Machine-learning estimates

When Li₃SbSe₄ (I4̄2m) is calculated with ML-HSE06, the predicted band gap is 2.5 eV. When the Pt (111)/hexagonal CuAlO₂ (101̄0) interface, lattice match 2 is calculated with ML-r²SCAN+rVV10 (remark: this method failed a lab check), the work of separation is 1.3 J/m².